SmMg3Ge3P7 (Pnma) by ML-hybrid DFT (HSE06) → electronic part of the relative permittivity (εel) 9